These calculated values have been blurred a little, so none is exact

Formula	Symmetry	Case	Functional	Remark	Result
α-quartz SiO2	-	F on O's site next to interstitial F	approximate HSE06	F_i can rearrange into a lower defect	fixed-charge binding energy for F_O(-1) + F_i(-1) → F_O–F_i(-2) -0.68 eV
sapphire (Al2O3)	-	Mg on Al's site next to interstitial Cu	approximate HSE06	Mg_Al–Cu_i can rearrange into a lower defect	charge-conserving binding energy for Mg_Al(-1) + Cu_i(+2) → Mg_Al–Cu_i(+1) 1.38 eV
monoclinic HfO2	P21/c	Sc at a Hf site beside Al substituting for Hf	approximate HSE06	the host may rearrange around Al_Hf–Sc_Hf(0)	neutral complex dissociation energy 1.46 eV
β-Ga2O3	-	1NN complex of one Al atom in place of a host Ga atom with Ti substituting for Ga	approximate HSE06	-	energy of the +1/0 transition below the conduction band bottom 0.73 eV
silicon	-	single P atom replacing Si directly beside Au on the Si sublattice	approximate HSE06	-	transition level above valence band (+1/0) 0.55 eV
3C-SiC	-	P at a site normally held by Si as a nearest neighbour of the V_C defect	approximate HSE06	-	fixed-charge binding energy for P_Si(+1) + v_C(0) → P_Si–v_C(+1) 0.94 eV
wurtzite GaN	P63mc	C at a site normally held by Ga and P on the N sublattice side by side	approximate HSE06	C_Ga–P_N(+5) may not be converged; C_Ga–P_N can rearrange into a lower defect	association energy for C_Ga(+2) + P_N(+1) + 2 h⁺ → C_Ga–P_N(+5) 3.31 eV
Y3Al5O12	Ia-3d	+1 state of the Cl interstitial, garnet	approximate r2SCAN	-	migration energy (in all three dimensions) 1.21 eV
c-In2O3	-	Ga on In's site next to Sn on In's site	approximate HSE06	-	binding energy (positive if they attract) (between neutral defects) -0.06 eV
wurtzite ZnO	-	single Cl atom replacing O paired with Cu substituting for Zn at nearest-neighbour distance	approximate HSE06	-	distance of the +1/0 level below the conduction band 0.56 eV
rutile GeO2	-	N at an O site paired with a missing O atom	approximate HSE06	-	charge-neutral pair binding energy 1.15 eV
monoclinic ZrO2	P21/c	single Y atom replacing Zr in the first coordination shell of N at a site normally held by O	approximate HSE06	N_O–Y_Zr(+6) has rearranged away from the named sites; the host may rearrange around N_O–Y_Zr(+6); N_O–Y_Zr(+6) may not be converged; the host may rearrange around Y_Zr(+1)	binding energy (attraction positive) for N_O(+5) + Y_Zr(+1) → N_O–Y_Zr(+6) 1.12 eV